Machine-learning estimates, not calculations

## cubic In<sub>2</sub>O<sub>3</sub>, defect pair of a nitrogen-on-oxygen substitution and a carbon interstitial (N<sub>O</sub>–C<sub>i</sub>)
ML-estimated HSE results
binding energy E<sub>b</sub> (energy cost of separating the pair) for (N<sub>O</sub>–C<sub>i</sub>)<sup>5+</sup> formed from N<sub>O</sub><sup>1+</sup> + C<sub>i</sub><sup>4+</sup>: -0.1 eV

## InP, tungsten interstitial migration, singly positive
estimated r²SCAN results
migration barrier: 1.06 eV

## 3C-SiC (F-43m, cubic), defect pair of an aluminum-on-silicon substitution and a copper interstitial (Al<sub>Si</sub>–Cu<sub>i</sub>)
estimated HSE results
binding energy E<sub>b</sub> (energy cost of separating the pair) for (Al<sub>Si</sub>–Cu<sub>i</sub>)<sup>0</sup> formed from Al<sub>Si</sub><sup>1-</sup> + Cu<sub>i</sub><sup>1+</sup>: 0.87 eV

## rutile SnO<sub>2</sub> (P4<sub>2</sub>/mnm, tetragonal), defect pair of an iodine-on-oxygen substitution and an indium-on-tin substitution (IO–InSn)
ML-HSE results
binding energy E<sub>b</sub> (energy cost of separating the pair) for (I<sub>O</sub>–In<sub>Sn</sub>)<sup>0</sup> formed from I<sub>O</sub><sup>1+</sup> + In<sub>Sn</sub><sup>1-</sup>: 0.8 eV

## BN (F-43m, cubic), defect pair of a magnesium-on-boron substitution and a tantalum-on-boron substitution (MgB–TaB)
ML-estimated HSE results
binding energy E<sub>b</sub> (energy cost of separating the pair) for n-type limit, E<sub>F</sub> = E<sub>c</sub>: 0.15 eV

## ferroelectric orthorhombic HfO<sub>2</sub>, defect pair of a tantalum-on-hafnium substitution and a titanium-on-hafnium substitution (TaHf–TiHf)
ML-estimated HSE results
binding energy E<sub>b</sub> (energy cost of separating the pair) for (Ta<sub>Hf</sub>–Ti<sub>Hf</sub>)<sup>2-</sup> formed from Ta<sub>Hf</sub><sup>1-</sup> + Ti<sub>Hf</sub><sup>1-</sup>: 0.12 eV

## AlN, defect pair of a selenium-on-nitrogen substitution and an yttrium-on-aluminum substitution (SeN–YAl)
ML-HSE results
binding energy E<sub>b</sub> (energy cost of separating the pair) for n-type limit, E<sub>F</sub> = E<sub>c</sub>: 0.32 eV

## corundum Al<sub>2</sub>O<sub>3</sub> (R-3c, rhombohedral), iron interstitial migration, net charge 0
ML-r²SCAN results
migration barrier: 2.16 eV

## CoSi2 (Fm-3m), Sn migration by the vacancy mechanism, fluorite-type, on Si's site, paired with a vacancy of Si
ML-estimated r²SCAN results
migration barrier: 2.15 eV

## GaP (F-43m), Sb migration by the interstitial mechanism, zinc-blende, charge -1
ML-estimated HSE results
migration barrier: 0.9 eV

## cubic diamond (C), defect pair of bismuth at a substitutional site and nitrogen at a substitutional site (BiC–NC)
ML-estimated HSE results
binding energy E<sub>b</sub> (energy cost of separating the pair) for neutral pair from neutral constituents: 3.43 eV

## Ge, defect pair of a sodium interstitial and a vanadium interstitial
ML-predicted HSE results
remark: shallow levels aren't counted
donor level (1+/0) above E<sub>v</sub>: 0.61 eV

## rocksalt TiC (Fm-3m, cubic), potassium–vacancy pair moving on the titanium sublattice
surrogate r²SCAN results
migration barrier: 5.04 eV

## Si, defect pair of a lithium interstitial and a lithium interstitial (Li<sub>i</sub>–Li<sub>i</sub>)
estimated HSE results
remark: shallow levels aren't counted
transition level (2+/0) above E<sub>v</sub>: 0.96 eV

## CdTe, strontium–vacancy pair moving on the cadmium sublattice, doubly negative
ML-r²SCAN results
migration barrier: 1.42 eV

## Cu2O (Pn-3m), Cl on O's site next to Cl on O's site
estimated HSE results
remark: shallow levels aren't counted
transition level (0/2-) above E<sub>v</sub>: 1.69 eV

## anatase TiO<sub>2</sub>, defect pair of a tin-on-titanium substitution and a strontium-on-titanium substitution (SnTi–SrTi)
surrogate HSE results
binding energy E<sub>b</sub> (energy cost of separating the pair) for (Sn<sub>Ti</sub>–Sr<sub>Ti</sub>)<sup>0</sup> formed from Sn<sub>Ti</sub><sup>0</sup> + Sr<sub>Ti</sub><sup>0</sup>: 0.09 eV

## zincblende SiGe, defect pair of a gallium-on-silicon substitution and a scandium-on-silicon substitution (GaSi–ScSi), an ordered alloy
surrogate HSE results
remark: shallow levels aren't counted
double acceptor level (1-/2-) above E<sub>v</sub>: 0.24 eV

## beta-Ga<sub>2</sub>O<sub>3</sub> (C2/m, monoclinic), defect pair of a carbon-on-oxygen substitution and a phosphorus-on-oxygen substitution (CO–PO)
estimated HSE results
binding energy E<sub>b</sub> (energy cost of separating the pair) for (C<sub>O</sub>–P<sub>O</sub>)<sup>1+</sup> formed from C<sub>O</sub><sup>0</sup> + P<sub>O</sub><sup>1+</sup>: 2.09 eV

## β-Si<sub>3</sub>N<sub>4</sub> (P6<sub>3</sub>/m, hexagonal), tellurium interstitial migration, net charge 0
estimated HSE results
migration barrier: 0.21 eV

## cubic Sc2O3 (Ia-3), Ta on Sc's site next to a vacancy of O
ML-predicted HSE results
binding energy E<sub>b</sub> (energy cost of separating the pair) for (Ta<sub>Sc</sub>–V<sub>O</sub>)<sup>3+</sup> formed from Ta<sub>Sc</sub><sup>2+</sup> + V<sub>O</sub><sup>1+</sup>: -0.52 eV

## monoclinic ZrO<sub>2</sub>, defect pair of a nitrogen-on-oxygen substitution and a sodium interstitial (N<sub>O</sub>–Na<sub>i</sub>)
estimated HSE results
remark: shallow levels aren't counted
transition level (5+/3+) above E<sub>v</sub>: 1.47 eV

## GaAs, defect pair of an indium-on-gallium substitution and a nitrogen interstitial (In<sub>Ga</sub>–N<sub>i</sub>)
estimated HSE results
binding energy E<sub>b</sub> (energy cost of separating the pair) for p-type limit, E<sub>F</sub> = E<sub>v</sub>: 0.1 eV

## wurtzite GaN (P63mc), Hf on Ga's site next to Li on Ga's site
ML-estimated HSE results
remark: shallow levels aren't counted
acceptor level (0/1-) above E<sub>v</sub>: 0.73 eV

## HfZrO<sub>4</sub> (Pc, monoclinic), defect pair of a selenium-on-oxygen substitution and a copper interstitial (Se<sub>O</sub>–Cu<sub>i</sub>), an ordered alloy
surrogate HSE results
binding energy E<sub>b</sub> (energy cost of separating the pair) for (Se<sub>O</sub>–Cu<sub>i</sub>)<sup>1-</sup> formed from Se<sub>O</sub><sup>0</sup> + Cu<sub>i</sub><sup>1-</sup>: 0.79 eV

## HfSiO<sub>4</sub> (I4<sub>1</sub>/amd, tetragonal), defect pair of a silver-on-silicon substitution and a magnesium-on-silicon substitution (AgSi–MgSi)
estimated HSE results
remark: shallow levels aren't counted
transition level (3-/4-) above E<sub>v</sub>: 2.96 eV

## 2H-MoS<sub>2</sub> (P6<sub>3</sub>/mmc, hexagonal), defect pair of a phosphorus-on-sulfur substitution and a sodium interstitial (P<sub>S</sub>–Na<sub>i</sub>)
ML-estimated HSE results
binding energy E<sub>b</sub> (energy cost of separating the pair) for (P<sub>S</sub>–Na<sub>i</sub>)<sup>0</sup> formed from P<sub>S</sub><sup>1-</sup> + Na<sub>i</sub><sup>1+</sup>: 0.55 eV

## GaSb, defect pair of a chlorine-on-antimony substitution and a potassium-on-gallium substitution (ClSb–KGa)
surrogate HSE results
binding energy E<sub>b</sub> (energy cost of separating the pair) for (Cl<sub>Sb</sub>–K<sub>Ga</sub>)<sup>0</sup> formed from Cl<sub>Sb</sub><sup>2+</sup> + K<sub>Ga</sub><sup>2-</sup>: 1.95 eV

## W, yttrium–vacancy pair moving on the tungsten sublattice
ML-estimated r²SCAN results
migration barrier: 2.04 eV

## alpha-SnO (P4/nmm), C on Sn's site next to interstitial Li
estimated HSE results
binding energy E<sub>b</sub> (energy cost of separating the pair) for neutral pair from neutral constituents: 0.68 eV

## rhombohedral LaAlO3 (R-3c), B on La's site next to interstitial Al
ML-estimated HSE results
binding energy E<sub>b</sub> (energy cost of separating the pair) for (B<sub>La</sub>–Al<sub>i</sub>)<sup>0</sup> formed from B<sub>La</sub><sup>2-</sup> + Al<sub>i</sub><sup>2+</sup>: 4.13 eV

## quartz (SiO<sub>2</sub>) (P3<sub>2</sub>21, trigonal), defect pair of a carbon-on-silicon substitution and a zinc-on-silicon substitution (CSi–ZnSi)
ML-estimated HSE results
remark: shallow levels aren't counted
acceptor level (0/1-) above E<sub>v</sub>: 1.94 eV